Surrogate-model predictions

estimated HSE06 predicts that the first-neighbour pair formed by P occupying one N site and the Nb-on-Ga substitution in hexagonal GaN (remark: shallow levels aren't counted) has a +2/+1 level relative to the VBM of 2.01 eV.

ML-estimated HSE06 gives Ga on the Al sublattice and substitutional Cl on the O site on neighbouring sites in θ-Al2O3 (space group C2/m) (remark: shallow levels aren't counted) a location of ε(+1/-1) above the valence band edge of 5.98 eV.

ML-estimated HSE06 predicts that a nearest-neighbor pair of a Si_Ga substitution and Li on the Ga site in InGaZnO4 (space group P2/m) (an ordered alloy) (remark: shallow levels aren't counted) has a E(+1/0) − E_VBM of 0.48 eV.

surrogate HSE06 predicts that substitutional Ge on the Hf site as a nearest neighbour of Sc at a site normally held by Hf in Hf0.5Zr0.5O2 in hafnia's polar orthorhombic form, with Hf and Zr in alternate (001) planes (remark: shallow levels aren't counted) has a transition level above valence band (0/-1) of 0.92 eV.

ML-predicted HSE06 predicts that the nearest-neighbour pair of an extra Cu atom between lattice sites and a single H interstitial in diamond cubic Si (remark: shallow levels aren't counted) has a transition level above valence band (+2/0) of 0.04 eV.

ML-HSE06 predicts that the Al-on-In substitution directly beside P at a site normally held by O in bixbyite In2O3 (remark: shallow levels aren't counted) has a transition level above valence band (+3/+1) of 1.92 eV.

surrogate HSE06 predicts that a complex of an extra H atom between lattice sites and Zr occupying one La site at nearest-neighbour separation in hexagonal La2O3 (space group P-3m1) (remark: shallow levels aren't counted) has a thermodynamic charge transition level (-1/-2) from the valence band of 5 eV.

surrogate HSE06 predicts that Ga on Si's site next to Mn on Si's site in beta-Si3N4 (remark: shallow levels aren't counted) has a transition level above valence band (+1/0) of 0.09 eV.

estimated HSE06 gives the 1NN complex of S occupying one Si site with a single Cl atom replacing C in 4H-SiC (remark: shallow levels aren't counted) a location of ε(+2/+1) above the valence band edge of 1.96 eV.

ML-HSE06 gives Sr on Ga's site next to Zn on Ga's site in beta-Ga2O3 (space group C2/m) (remark: shallow levels aren't counted) a transition level for +1/0 relative to the VBM of 0.67 eV.

estimated HSE06 predicts that the first-neighbour pair formed by an interstitial As atom and the O_i defect in In0.5Ga0.5As, with In and Ga in alternate (001) planes (the real alloy is mostly random) (remark: shallow levels aren't counted) has a transition level above valence band (+2/+1) of 0.02 eV.

ML-predicted HSE06 predicts that an extra, interstitial Fe atom beside substitutional P on the C sublattice in diamond (C) (remark: shallow levels aren't counted) has a +2/+1 charge-state transition energy above the VBM of 2.24 eV.

surrogate HSE06 predicts that Al on Zn's site next to As on Zn's site in wurtzite ZnO (space group P63mc) (remark: shallow levels aren't counted) has a thermodynamic +3/+2 level above the valence band of 0.97 eV.

estimated HSE06 gives Mo on Ti's site next to Sr on Ti's site in anatase TiO2 (remark: shallow levels aren't counted) a E(+2/0) − E_VBM of 1.17 eV.

ML-predicted HSE06 gives the first-neighbour pair formed by B occupying one Hf site and substitutional S on the O site in monoclinic HfO2 (remark: shallow levels aren't counted) a +5/+3 level relative to the VBM of 1.14 eV.

estimated HSE06 gives a F atom occupying an O site beside a Br atom occupying an O site in α-quartz SiO2 (remark: shallow levels aren't counted) a thermodynamic 0/-2 level above the valence band of 6.86 eV.